Calculated results with some random noise added

- theta-Al2O3, Hf_Al-N_O pair: approximate HSE06 +2/+1 level, VBM-referenced 0.87 eV
- monoclinic HfO2, single Zr atom replacing Hf and the F_i defect side by side: approximate HSE06 (remark: the host may rearrange around Zr_Hf–F_i(0); Zr_Hf–F_i can rearrange into a lower defect) ε(0/-1) above the valence band maximum 1.64 eV